## P42/mnm SnO2(100) on R-3c TeO3(01-12)
ML-r²SCAN+rVV10 results
remark: this method failed a lab check
work of separation: 2.26 J/m²

## tetragonal SnO(001) deposited on orthorhombic Te2SO7(010)
ML-r²SCAN+rVV10 results
remark: this method failed a lab check
work of separation: 0.13 J/m²

## trigonal SrMg2Sb2(0001) deposited on cubic CaO(100), lattice match 2
ML-r²SCAN+rVV10 results
remark: this method failed a lab check
work of separation: 0.75 J/m²

## orthorhombic PbBi2S4(001) deposited on tetragonal LiOH(001)
ML-r²SCAN+rVV10 results
remark: this method failed a lab check
work of separation: 0.24 J/m²

## monoclinic GeS2(001) deposited on α-BaCu2Se2(101), lattice match 2
ML-r²SCAN+rVV10 results
remark: this method failed a lab check
work of separation: 0.43 J/m²

## P-3m1 CaZn2As2(0001) on P63/mmc NbSe2(0001)
ML-r²SCAN+rVV10 results
remark: this method failed a lab check
work of separation: 0.62 J/m²

## cubic RuSi(110) deposited on M-LiTa3O8(110)
ML-r²SCAN+rVV10 results
remark: this method failed a lab check
work of separation: 1.09 J/m²

## cubic Laves phase YPt2(110) deposited on t-ZrO2(100)
ML-r²SCAN+rVV10 results
remark: this method failed a lab check
work of separation: 2.11 J/m²

## full-Heusler Co2FeAl(100) deposited on trigonal Sb2Te(0001)
ML-r²SCAN+rVV10 results
remark: this method failed a lab check
work of separation: 2.41 J/m²

## Pm-3m ErMg(110) on P63mc MgTe(10-10)
ML-r²SCAN+rVV10 results
remark: this method failed a lab check
work of separation: 1.11 J/m²

## tetragonal MoB(001) deposited on orthorhombic Ba2ZnAs2(110)
ML-r²SCAN+rVV10 results
remark: this method failed a lab check
work of separation: 1.01 J/m²

## α-Al(100) deposited on NaCl-type PaN(100)
ML-r²SCAN+rVV10 results
remark: this method failed a lab check
work of separation: 2.12 J/m²

## cubic Fe(111) deposited on body-centered cubic Mo(110)
ML-r²SCAN+rVV10 results
remark: this method failed a lab check
work of separation: 4.45 J/m²

## tetragonal MoSi2(001) deposited on kesterite-type Cu2ZnSnS4(100)
ML-r²SCAN+rVV10 results
remark: this method failed a lab check
work of separation: 1.49 J/m²

## A15 Nb3Te(100) deposited on orthorhombic Sr2Nb2O7(010)
ML-r²SCAN+rVV10 results
remark: this method failed a lab check
work of separation: 1.64 J/m²

## cubic CdSe(110) deposited on monoclinic ScTaO4(010)
ML-r²SCAN+rVV10 results
remark: this method failed a lab check
work of separation: 0.44 J/m²

## tetragonal PbClF(001) deposited on tetragonal La2O2Te(101)
ML-r²SCAN+rVV10 results
remark: this method failed a lab check
work of separation: 0.38 J/m²

## rhombohedral CdCN2(01-12) deposited on rhombohedral InBO3(10-14)
ML-r²SCAN+rVV10 results
remark: this method failed a lab check
work of separation: 0.96 J/m²

## orthorhombic Y3Ge4(001) deposited on zinc-blende AgI(110)
ML-r²SCAN+rVV10 results
remark: this method failed a lab check
work of separation: 1.11 J/m²

## Cmcm InBr(010) on P21/m V2O5(001)
ML-r²SCAN+rVV10 results
remark: this method failed a lab check
work of separation: 0.55 J/m²

## orthorhombic SrSn(001) deposited on cubic Ge(110), lattice match 2
ML-r²SCAN+rVV10 results
remark: this method failed a lab check
work of separation: 1.37 J/m²

## hexagonal TaB2(10-12) deposited on tetragonal BaZrN2(001)
ML-r²SCAN+rVV10 results
remark: this method failed a lab check
work of separation: 1.91 J/m²

## cubic HfO2(110) deposited on α-Li3N(10-10)
ML-r²SCAN+rVV10 results
remark: this method failed a lab check
work of separation: 1.92 J/m²

## hexagonal NiAs(10-11) deposited on cubic AlSb(110)
ML-r²SCAN+rVV10 results
remark: this method failed a lab check
work of separation: 1.46 J/m²